Surrogate-model predictions

- Ti3AlN (110)/ZrOS (110): surrogate r2SCAN+rVV10 (remark: this method failed a lab check: work of separation) interface separation energy 2.9 J/m^2
- In (101)/Nb4AlC3 (0001): surrogate r2SCAN+rVV10 interface separation energy 3.1 J/m^2